Values estimated by a neural network for possibly hypothetical materials (not calculations):

1. KCuS3 (C2/c, no. 15): ML-DFT-HSE06 estimated min. direct gap 2.35 eV
2. Mg2Pd3Pt4 (C2/m, no. 12): ML-DFT-r2SCAN imaginary part of the interband dielectric function at 1.5 eV 33.6